According to ML-r2SCAN, orthorhombic Mg5In2Ga [Pbam, orthorhombic] has a predicted band gap of 0.0 eV. According to ML-r2SCAN, the (100) surface of cubic KBiO3 [Pn-3, cubic] has a surface energy of 0.6 J/m². According to ML-HSE06, triclinic MgSO4·4H2O [P1, triclinic] has a static dielectric constant of 5.4. At the ML-r2SCAN level, cubic Ti3InH [Pm-3m, cubic] shows a bulk modulus of 120 GPa.